Output of a DFT surrogate for materials that may not exist.

We ran ML-r2SCAN, quasi-harmonic to first order on AgCo₂ in Pnma and found that its mean linear thermal expansion at 300 K by r2SCAN is 15.9 10⁻⁶/K. We ran ML-r2SCAN, quasi-harmonic to first order on Ni₉Si₂W in P4/mmm and found that its mean linear thermal expansion at 300 K by r2SCAN is 10.0 10⁻⁶/K. We ran ML-r2SCAN+rVV10, quasi-harmonic to first order on OSSi in P2₁/c and found that its mean linear thermal expansion at 300 K by r2SCAN is 15.4 10⁻⁶/K. When MgBe3TiB3Ta3O18 in P-6c2 is calculated with ML-r2SCAN, quasi-harmonic to first order, the mean linear thermal expansion at 300 K by r2SCAN is 3.4 10⁻⁶/K. We ran ML-r2SCAN meta-GGA on BaGeO₁₃Te₄ in C222 and found that its mean linear thermal expansion at 300 K is 8.1 ppm/K. We ran ML-r2SCAN meta-GGA on IrLi₅O₄ in P2₁ and found that its mean linear thermal expansion at 300 K is 17.7 ppm/K. We ran ML-r2SCAN, quasi-harmonic to first order on Er₂H₆Pd in Pmmn and found that its mean linear thermal expansion at 300 K by r2SCAN is 13.8 10⁻⁶/K. We ran ML-r2SCAN, quasi-harmonic to first order on Co2Sb4As3Se3S in P-1 and found that its mean linear thermal expansion at 300 K by r2SCAN is 10.9 10⁻⁶/K.